Machine-learning estimates, not calculations

formula  symmetry  system  theory  result
monoclinic HfO$_{2}$  P2$_{1}$/c  (Co$_{\mathrm{i}}$ + Nb$_{\mathrm{Hf}}$) complex  ML-predicted hybrid DFT (HSE06)  E$_{bind}$ (> 0 is attractive) for neutral pair from neutral constituents 0.44 eV
4H-CSi  -  (Sb$_{\mathrm{Si}}$ + Ga$_{\mathrm{Si}}$) complex  estimated hybrid DFT (HSE06)  E$_{bind}$ (> 0 is attractive) for Ga$_{\mathrm{Si}}^{-1}$ + Sb$_{\mathrm{Si}}^{+1}$ -> (Ga$_{\mathrm{Si}}$-Sb$_{\mathrm{Si}}$)$^{0}$ 0.42 eV
beta-Ga$_{2}$O$_{3}$  -  (Sb$_{\mathrm{Ga}}$ + S$_{\mathrm{O}}$) complex  ML-hybrid DFT (HSE06)  E$_{bind}$ (> 0 is attractive) for Fermi level at the host's own trapped hole's level -2.25 eV